According to ML-BEEF-vdW, on RPBE's structures, Pt2CoSb (102) (I4/mmm) has a BEEF-vdW nitrogen adsorption energy E_ads of 0.85 eV.
According to ML-r2SCAN+rVV10, CdZnMn2Te4 (I-42m) has a m_h of 0.99 mₑ.
At the ML-r2SCAN+rVV10 with HSE06 band edges level, the titanium(0001)–strontium fluoride (111) (fluorite type) interface shows an n-type SBH of 1.99 eV.
At the ML-r²SCAN level, Zn3Au4In (P4/mmm) shows a plasma energy ħω_p of 8.46 eV.
According to ML-HSEsol, TaIBr4 (P-1) has a predicted band gap of 2.38 eV.
According to ML-HSE06, La6Al11TaO28 (C2) has a high-frequency dielectric constant of 3.16.
According to ML-r2SCAN+rVV10, Zn2NI (Pna21) has a K_0 of 63 GPa.
At the ML-r2SCAN+rVV10 with HSE06 band edges level, the barium(110)–strontium molybdate (001) (scheelite type) interface shows an n-type SBH of 0.37 eV.